ML-r2SCAN gives the Ni(Bi) alloy at 400 K a ΔG_seg (bulk → GB) of -1.16 eV.

ML-HSE06 gives Rh2Mo3O12 [Pbcn] (remark: without LO-TO splitting) a highest phonon wavenumber at q = 0 (without LO–TO splitting) of 1015 cm^-1.